Rough figures, taken from calculations and perturbed at random

{"formula": "α-Al2O3", "case": "vacant Al site and Zn at a site normally held by Al on neighbouring sites", "xc": "approximate HSE06", "remark": "Zn_Al–v_Al(+2) can rearrange into a lower defect; Zn_Al–v_Al(+1) can rearrange into a lower defect; Zn_Al–v_Al can rearrange into a lower defect", "+2/+1 level, VBM-referenced [eV]": 0.52}
{"formula": "4H-SiC", "sg": "P63mc", "case": "one C atom in an interstitial position next to a single O interstitial", "xc": "approximate HSE06", "ε(+1/0) above the valence band maximum [eV]": 1.68}
{"formula": "wurtzite AlN", "case": "C on the N site paired with Li substituting for Al", "xc": "approximate HSE06", "remark": "C_N–Li_Al can rearrange into a lower defect", "pair binding energy at total charge -3 [eV]": -1.37}
{"formula": "m-HfO2", "case": "first-neighbour pair formed by the Hf vacancy and a vacancy left by a missing O atom", "xc": "approximate HSE06", "remark": "v_Hf–v_O(-4) may not be converged; v_Hf–v_O(-5) may not be converged; at or just beyond a band edge in HSE06", "ε(-4/-5) − E_V [eV]": 6.05}
{"formula": "α-quartz SiO2", "sg": "P3221", "case": "complex of an extra Cu atom between lattice sites and a single C atom replacing O at nearest-neighbour separation", "xc": "approximate HSE06", "energy lowering upon pairing, C_O(-1) + Cu_i(+1) → C_O–Cu_i(0) [eV]": 3.08}
{"formula": "GeO2", "sg": "P42/mnm", "case": "interstitial Ni diffusion, rutile, charge +2, unpaired electrons: 2", "xc": "approximate r2SCAN", "remark": "By the program's test, r2SCAN's top is a crossing of two electronic states, and not a smooth saddle", "migration barrier (along [0 0 1]) [eV]": 1.19}
{"formula": "hexagonal GaN", "case": "Ca_Ga substitutional defect and Fe substituting for Ga side by side", "xc": "approximate HSE06", "energy of the +1/0 transition above the valence band top [eV]": 0.09}
{"formula": "diamond", "case": "Sn substituting for C directly beside the Al-on-C substitution", "xc": "approximate HSE06", "transition level for +1/0 relative to the VBM [eV]": 2.93}
{"formula": "β-Ga2O3", "case": "substitutional N on the O sublattice next to a vacancy on the O site", "xc": "approximate HSE06", "transition level above valence band (+2/+1) [eV]": 1.98}